Estimates, from a fitted model

# ML-estimated band gap [eV]; ML-estimated rigidity modulus [gigapascals]; ML-estimated Debye temperature [K]; ML-estimated volume per atom [Å^3]
Ba3SnS4 2.5 24 226 30
LaSe$_{0.18}$S$_{1.82}$ 2.3 35 294 24
Be$_2$CO$_4$ 7.8 56 731 9.4
Sn$_{0.9}$Ca$_{0.1}$S 1.2 20 233 25
NbK$_3$S$_6$O$_2$ 2.3 11 234 24
K$_2$GeAs$_2$S$_6$ 2.1 11 212 26
TaRbSe$_2$O$_7$ 4.5 23 264 16.2
BiYEu$_4$S$_9$ 1.2 30 249 23
CuSbAs$_2$Se$_6$ (P$\bar{3}$1c, No. 163) 1.0 13 177 25
Cd3AsSe3.6O0.4I 2.1 13 159 28
Ge$_{0.2}$Sn$_{0.8}$Se 0.9 17 189 26
Cd$_4$Sb$_2$Cl$_3$ 1.9 12 161 28
Mn$_2$S$_6$Pb$_4$O$_{13}$ 3.0 24 251 15.6
BaH$_4$I$_2$O$_2$ 5.0 9 174 18.8
Mg$_6$Rb$_2$Se$_7$ 3.4 14 222 28
LiVCu0.5Pd0.5O4 1.9 42 443 11.0